Estimates, from a fitted model

Columns: ML-estimated average volume per atom [Å³]; ML-estimated heat of formation [eV/atom]; ML-estimated thermal conductivity [W/(m K)]; ML-estimated highest phonon frequency [cm⁻¹]; ML-estimated Debye θ [kelvin]
CsPb6S8I3 | 30.4 -0.52 0.431 364 140
Rb3LiV4H2O13 | 15.24 -2.23 1.30 1646 270
ReO3Cl5 | 23.1 -0.75 1.51 1003 140
Hg3Ti2Sn18 | 25.0 -0.12 14.0 172 170
MgH4Ge5N2O5 | 13.10 -1.10 2.39 1912 340
Al6V | 15.91 -0.17 15.1 397 520
RbSbP2Se6 | 28.3 -0.45 0.69 439 160
GaHRu2I9Br | 35.1 -0.35 0.66 737 120
Gd1.8Nd0.2CrSbO7 | 12.42 -2.92 3.23 755 470
Sc2Al | 21.2 -0.45 13.7 301 420
SbH8S2O3F | 11.86 -0.84 0.84 2867 260
NaMg3HgN3 | 13.65 -0.53 5.8 582 410
NaAsH2OF6 | 11.92 -2.11 1.14 1934 270
HgH3C4N2Cl2 | 14.14 -0.04 1.56 2946 180
K3TcCl7 | 27.4 -1.70 0.88 340 190
BBrNa2F4 (Cc, monoclinic) | 16.24 -2.76 1.16 1204 240
Ir0.25Pt0.75 | 14.75 0.06 53 186 270
Si8H5F2ICl3O | 19.50 -0.76 1.94 2311 220
Ce5Co2Br6 | 29.8 -1.55 0.95 224 160
BaSnB2O6 | 12.63 -2.68 4.69 1270 410
K2Mn3O7 | 13.06 -2.00 3.77 715 430
LiSnH2C2O5N | 11.06 -1.28 1.53 2700 340
SrLa2Mo4O16 | 14.72 -2.64 1.75 929 320
Sr3As4O13 | 14.19 -2.22 3.01 925 400